ML estimates for possibly hypothetical materials (not calculations).

When SrCdGa [C2/m] is calculated with ML-r2SCAN, the interband ε2 (1.5 eV) is 24.4.
When RuGeF6 [P-1] is calculated with ML-HSE06, the predicted band gap with spin-orbit coupling is 2.78 eV.
We ran ML-r2SCAN on NaLiRh6S10 [C2/m] and found that its electron density of states mass is 2.21 m_e.
When Li2GaF5 [Cmcm] is calculated with ML-DD-r2SCANH with spin-orbit coupling, the excess of the least direct gap over the band gap by DD-r2SCANH is 0.018 eV.
When K3LiCu4F12 [P-1] is calculated with ML-GW (G0W0@r2SCAN), the predicted least direct gap is 4.27 eV.
We ran ML-r2SCAN on FeCo4Sb5Rh4 [I4/mmm] and found that its universal anisotropy index is 0.222.
We ran ML-r2SCAN+rVV10 shifted to the HSE06 gap on C12H14I2N2Pd [P-1] and found that its refractive index at 589 nm is 1.97.
We ran ML-r2SCAN shifted to the HSE06 gap on Rb3AgOs2O8 [P-3m1] and found that its efficiency of an ideal solar cell 0.5 μm thick by direct absorption is 9.6 %.
We ran ML-r2SCAN+U on MgCr2AsO6 [R3] (evaluated at temperature T = 300 K) and found that its frequency below which heat is carried (50%) is 88.5 cm-1.
We ran ML-r2SCAN shifted to the HSE06 gap on potassium metatitanate (K2TiO3) [Cmc2_1] and found that its onset of direct absorption at 1 per μm is 5.65 eV.
We ran ML-r2SCAN on Ta5Ti3Ge4W6 [I4mm] and found that its Poisson ratio is 0.304.
When Ca2Os3Ge [R-3m] is calculated with ML-r2SCAN, the interband ε2 (0.5 eV) is 68.
We ran ML-r2SCAN on Ba3CaIr2W2N4 [Imm2] and found that its elastic constant (C13) is 45 GPa.
When Mg2CaZnO4 [I-42m] is calculated with ML-r2SCAN+rVV10 and r2SCAN, the largest shear d is 30.0 pC/N.
We ran ML-PBEsol+U on TaNbO4 [I41md] and found that its largest harvesting figure is 1.42 GPa.
We ran ML-r2SCAN on Sr2ZnGe3 [Fmmm] and found that its net moment is 0.000 μB/atom.